Estimates for ideal, clean interfaces

Q: What does ML-predicted r2SCAN+rVV10 give for the P63/mmc MoTe2(0001)/Fm-3m Rb2Se(111) interface?
A: The work of separation (WoS) is 0.23 J/m².

Task: estimate the ML-predicted r2SCAN+rVV10 result for the P-6m2 ZrTe(10-11)/P63/mmc Ta2AlC(0001) interface.
Answer: work of separation (WoS) 3.47 J/m²

Q: What does ML-predicted r2SCAN+rVV10 give for the P6/mmm YbSi2(11-21)/Ibam SiSe2(110) interface (remark: this method failed a lab check: work of separation)?
A: The work of separation (WoS) is 0.63 J/m².

Q: What does ML-predicted r2SCAN+rVV10 give for the P4/nmm InBi(001)/P4/nmm Ba2OTe(001) interface (remark: this method failed a lab check: work of separation)?
A: The work of separation (WoS) is 0.42 J/m².

Q: What does ML-predicted r2SCAN+rVV10 give for I4/mmm MoSi2(101) on Fm-3m Cu(100)?
A: The work of separation (WoS) is 3.32 J/m².

Q: What does ML-predicted r2SCAN+rVV10 give for Fm-3m PbTe(110) on I4/mmm Ca4As2O(001)?
A: The work of separation (WoS) is 0.58 J/m².

Task: estimate the ML-predicted r2SCAN+rVV10 result for P63/mcm Y5Si3(0001) on Pm-3m YZn(111).
Answer: work of separation (WoS) 2.52 J/m²

Q: What does ML-predicted r2SCAN+rVV10 give for the P63/mmc Zn(0001)/I4/mcm Ir3Si(001) interface?
A: The work of separation (WoS) is 3.81 J/m².